Machine-learning estimates, not calculations

| Formula | Space group | Case | Theory | Remark | Result |
|---|---|---|---|---|---|
| alpha-quartz GeO2 | - | Al substitutional on Ge neighboring the Na interstitial (Al_Ge–Na_i) | ML-estimated HSE06 | shallow levels aren't counted | transition level above valence band (+1/0) 0.79 eV |
| C | Fd-3m, #227 | substitutional Be atom neighboring the Co interstitial (Be_C–Co_i) | estimated HSE06 | shallow levels aren't counted | transition level above valence band (0/-1) 1.6 eV |
| sphalerite (ZnS) | - | Sc substitutional on Zn neighboring a Se substitutional on S (Sc_Zn–Se_S) | ML-predicted HSE06 | shallow levels aren't counted | transition level above valence band (+1/0) 3.06 eV |
| zincblende GaP | F-43m, #216 | Re substitutional on Ga neighboring a Zr substitutional on Ga (Re_Ga–Zr_Ga) | estimated HSE06 | shallow levels aren't counted | transition level above valence band (+3/+2) 0.05 eV |
| cubic GaAs | - | antisite As on the Ga sublattice neighboring an Y substitutional on Ga (As_Ga–Y_Ga) | ML-predicted HSE06 | shallow levels aren't counted | transition level above valence band (+2/+1) 0.48 eV |
| wurtzite GaN | P63mc | interstitial F next to interstitial O | ML-HSE06 | shallow levels aren't counted | transition level above valence band (0/-1) 1.08 eV |
| 4H-SiC | P63mc, #186 | vanadium substitutional on Si neighboring the Co interstitial | ML-HSE06 | shallow levels aren't counted | transition level above valence band (+2/+1) 0.66 eV |
| diamond cubic Si | Fd-3m, #227 | O interstitial neighboring the vanadium interstitial | ML-predicted HSE06 | shallow levels aren't counted | transition level above valence band (+2/+1) 0.22 eV |
| corundum (Al2O3) | - | Cl substitutional on O neighboring a Lu substitutional on Al (Cl_O–Lu_Al) | ML-HSE06 | shallow levels aren't counted | transition level above valence band (+2/+1) 0.28 eV |
| α-quartz SiO2 | - | Nb substitutional on Si neighboring an O interstitial (Nb_Si–O_i) | ML-predicted HSE06 | shallow levels aren't counted | transition level above valence band (0/-1) 3 eV |
| InGaZnO4 | P2/m | La on Ga's site next to interstitial O, an ordered alloy | ML-HSE06 | shallow levels aren't counted | transition level above valence band (+2/+1) 0.32 eV |
| monoclinic ZrO2 | - | Co interstitial neighboring the Na interstitial (Co_i–Na_i) | ML-predicted HSE06 | shallow levels aren't counted | transition level above valence band (+4/+3) 1.07 eV |
| 2H-WS2 | P63/mmc, #194 | Zn substitutional on W neighboring the W vacancy (Zn_W–V_W) | ML-predicted HSE06 | shallow levels aren't counted | transition level above valence band (-1/-2) 0.79 eV |
| fluorite CeO2 | - | Zr substitutional on Ce neighboring the C interstitial (Zr_Ce–C_i) | ML-HSE06 | shallow levels aren't counted | transition level above valence band (-1/-2) 3.1 eV |
| m-HfO2 | - | antisite Hf on the O sublattice neighboring an O interstitial (Hf_O–O_i) | ML-estimated HSE06 | shallow levels aren't counted | transition level above valence band (0/-1) 4.42 eV |
| HfZrO4 | Pc, #7 | Fe substitutional on Zr neighboring an In substitutional on Hf (Fe_Zr–In_Hf), an ordered alloy | estimated HSE06 | shallow levels aren't counted | transition level above valence band (-2/-3) 3.4 eV |
| anatase TiO2 | I41/amd | B on Ti's site next to Se on O's site | estimated HSE06 | shallow levels aren't counted | transition level above valence band (+1/-1) 2.19 eV |
| hafnon (HfSiO4) | - | B substitutional on Si neighboring the C interstitial (B_Si–C_i) | surrogate HSE06 | shallow levels aren't counted | transition level above valence band (0/-1) 4.46 eV |
| 2H-MoS2 | P63/mmc | N on S's site next to Sn on Mo's site | estimated HSE06 | shallow levels aren't counted | transition level above valence band (-2/-3) 1.23 eV |
| cubic In2O3 | - | Be substitutional on In neighboring a N substitutional on O (Be_In–N_O) | ML-predicted HSE06 | shallow levels aren't counted | transition level above valence band (+1/-1) 2.4 eV |
| wurtzite ZnO | - | Re substitutional on Zn neighboring a Zn interstitial (Re_Zn–Zn_i) | estimated HSE06 | shallow levels aren't counted | transition level above valence band (+5/+4) 0.37 eV |
| zincblende InP | - | Ga substitutional on In neighboring antisite P on the In sublattice (Ga_In–P_In) | ML-HSE06 | shallow levels aren't counted | transition level above valence band (+2/+1) 0.95 eV |
| cubic Y2O3 | Ia-3, #206 | Ga substitutional on O neighboring a W substitutional on Y (Ga_O–W_Y) | ML-predicted HSE06 | shallow levels aren't counted | transition level above valence band (+1/0) 3.39 eV |
| wurtzite AlN | - | Mn substitutional on Al neighboring an O substitutional on N (Mn_Al–O_N) | ML-estimated HSE06 | shallow levels aren't counted | transition level above valence band (-1/-2) 5.53 eV |
| β-Si3N4 | P63/m, #176 | Sc substitutional on Si neighboring a Sn substitutional on Si (Sc_Si–Sn_Si) | ML-HSE06 | shallow levels aren't counted | transition level above valence band (0/-1) 0.67 eV |
| zincblende SiGe | - | antisite Si on the Ge sublattice neighboring a Sr substitutional on Ge (Si_Ge–Sr_Ge), an ordered alloy | ML-estimated HSE06 | shallow levels aren't counted | transition level above valence band (-1/-2) 0.91 eV |
| h-BN | P63/mmc, #194 | Mn substitutional on B neighboring an O substitutional on N (Mn_B–O_N) | surrogate HSE06 | shallow levels aren't counted | transition level above valence band (+1/0) 1.65 eV |
| zincblende AlAs | - | C substitutional on As neighboring a La substitutional on Al (C_As–La_Al) | ML-HSE06 | shallow levels aren't counted | transition level above valence band (0/-1) 0.06 eV |
| hexagonal La2O3 | P-3m1 | In on La's site next to interstitial F | surrogate HSE06 | shallow levels aren't counted | transition level above valence band (+1/0) 0.57 eV |
| sinoite (Si2N2O) | - | Na substitutional on Si neighboring the F interstitial (Na_Si–F_i) | ML-HSE06 | shallow levels aren't counted | transition level above valence band (-2/-3) 3.38 eV |
| bromellite (BeO) | - | Si substitutional on Be neighboring a Zn substitutional on Be (Si_Be–Zn_Be) | surrogate HSE06 | shallow levels aren't counted | transition level above valence band (+2/0) 6.13 eV |
| β-Ga2O3 | C2/m | Li on Ga's site next to interstitial Ga | ML-estimated HSE06 | shallow levels aren't counted | transition level above valence band (+3/+2) 0.27 eV |